# Properties predicted by machine learning for real and hypothetical materials (not calculations)

formula; theory; remark; result
Tl(0001)/ZrC(001) interface; ML-r2SCAN+rVV10; this method failed a lab check; work of separation (WoS) 1.14 J/m²
HfSiO4–largely disordered Sr interface; ML-r2SCAN; "a learned potential made the glass; this method failed a lab check"; Φm,eff 3.58 eV